Estimates, from a fitted model

For each compound: ML-estimated room-temperature resistivity [μΩ cm]; ML-estimated volume per atom [Å³/atom]; ML-estimated Debye characteristic temperature [K]; ML-estimated thermal conductivity [W/(m K)]; ML-estimated melting point [K]
Ba₀.₃La₀.₇B₆ 14.8 10.50 780 60 2900
AgSe₄V₂ 532 20.1 195 0.83 1200
AlC₆ 22.0 8.81 806 96 1800
As₂Hf 201 18.55 347 4.65 1800
Ca₂O₉Re₃ 116 12.15 418 4.79 1700
NdRh₃Si 47.6 16.22 307 18.4 1800
Ge₃La₃Ni₂ 159 22.1 275 4.90 1500
Na₂PbTl 64 27.2 133 12.1 680